# A fitted model's guesses for possibly hypothetical materials (not calculations)

ML-DFT-r2SCAN gives BaRa3Sn4O12 (P42/m) a static relative permittivity of 20.7.
ML-DFT-r2SCAN predicts that BZBP (Pmn2$_{1}$) has a static relative permittivity of 8.9.
ML-DFT-r2SCAN predicts that YAlN$_{2}$ (P2$_{1}$/c) has a static relative permittivity of 17.6.
ML-DFT-r2SCAN predicts that Bi$_{2}$TbO$_{4}$I (P4/mmm) has a static relative permittivity of 25.5.
ML-r2SCAN+U, with HSE06's ε∞ gives ferric arsenate (Cmcm) a static relative permittivity of 12.7.
ML-r2SCAN and r2SCAN+rVV10 predicts that ZnBeSi$_{2}$Sb$_{4}$ (Cc) has a static relative permittivity of 14.1.
ML-DFT-r2SCAN predicts that TaAl$_{2}$LiN$_{4}$ (Pc) has a static relative permittivity of 9.4.
ML-r2SCAN+rVV10 and HSE06 gives CdP$_{6}$ON$_{10}$ (C2/m) a static relative permittivity of 9.4.